Estimates for ideal, clean interfaces

## P63/mmc NiSb(0001) on Fd-3m LaMg2(111)
ML-estimated r²SCAN+rVV10 results
work of separation: 3.1 J/m²

## Pm-3m NiAl(110) on Pm-3m CsPbF3(110)
ML-estimated r²SCAN+rVV10 results
remark: this method failed a lab check: work of separation
work of separation: 0.8 J/m²

## hexagonal NiSb(0001) on an orthorhombic TlI(010) substrate
ML-estimated r²SCAN+rVV10 results
remark: this method failed a lab check: work of separation
work of separation: 1.2 J/m²

## Pm-3m SrTl(100) on Im-3m W(110)
ML-estimated r²SCAN+rVV10 results
work of separation: 2.6 J/m²

## R3m MoS2(0001) on Fdd2 PtF4(010)
ML-estimated r²SCAN+rVV10 results
work of separation: 0.4 J/m²

## β-W(100) on a Chevrel-phase Mo3Te4(10-11) substrate
ML-estimated r²SCAN+rVV10 results
work of separation: 2.6 J/m²

## sillenite Bi12GeO20(100) on a cubic FeSi(100) substrate
ML-estimated r²SCAN+rVV10 results
work of separation: 1.7 J/m²

## β-Zr2N2S(0001) on a cubic Li2S(111) substrate
ML-estimated r²SCAN+rVV10 results
work of separation: 0.4 J/m²

## cubic Ba2MgWO6(100) on a tetragonal Ba2ZrO4(001) substrate
ML-estimated r²SCAN+rVV10 results
work of separation: 2.8 J/m²

## P63/mmc Ru(10-11) on R-3m KNdTe2(10-14)
ML-estimated r²SCAN+rVV10 results
remark: this method failed a lab check: work of separation
work of separation: 1.8 J/m²

## PuBr3-type DyCl3(010) on an orthorhombic P(010) substrate
ML-estimated r²SCAN+rVV10 results
work of separation: 0.2 J/m²

## I-42d CuInSe2(101) on Fm-3m CsH(110)
ML-estimated r²SCAN+rVV10 results
work of separation: 0.8 J/m²

## bcc W(111) on a tetragonal BiOI(001) substrate
ML-estimated r²SCAN+rVV10 results
remark: this method failed a lab check: work of separation
work of separation: 0.9 J/m²

## P4/nmm ZrSiS(001) on P-3m1 CaMg2N2(0001)
ML-estimated r²SCAN+rVV10 results
remark: this method failed a lab check: work of separation
work of separation: 0.7 J/m²

## orthorhombic LaFeO3(100) on a trigonal Si3N4(10-10) substrate
ML-estimated r²SCAN+rVV10 results
work of separation: 4.1 J/m²

## R-3m KSmS2(10-14) on F-43m ZnS(100)
ML-estimated r²SCAN+rVV10 results
work of separation: 0.7 J/m²

## orthorhombic Ru2Si(010) on a cubic AuZn(100) substrate
ML-estimated r²SCAN+rVV10 results
work of separation: 3.2 J/m²

## trigonal Ag2F(01-11) on a rhombohedral RbLuSe2(10-14) substrate
ML-estimated r²SCAN+rVV10 results
remark: this method failed a lab check: work of separation
work of separation: 0.9 J/m²

## hexagonal TiSe(10-10) on a tetragonal YSi2(101) substrate
ML-estimated r²SCAN+rVV10 results
work of separation: 1.5 J/m²

## Fm-3m LaTe(100) on I-4 ZnIn2Te4(100)
ML-estimated r²SCAN+rVV10 results
remark: this method failed a lab check: work of separation
work of separation: 0.9 J/m²

## monoclinic Ga4GeO8(001) on a tetragonal Ba2ZnN2(110) substrate
ML-estimated r²SCAN+rVV10 results
work of separation: 1.5 J/m²

## Cd(0001) on top of TiSi2(001) (C54 type)
ML-estimated r²SCAN+rVV10 results
remark: this method has passed no lab check, and failed one on pairs that react
work of separation: 1.6 J/m²

## La(001) on PdSi(011) (MnP structure)
ML-estimated r²SCAN+rVV10 results
remark: this method has passed no lab check, and failed one on pairs that react
work of separation: 3 J/m²

## P6/mmm LaZn5(0001) on F-43m InSb(111)A
ML-estimated r²SCAN+rVV10 results
remark: this method failed a lab check: work of separation
work of separation: 1.4 J/m²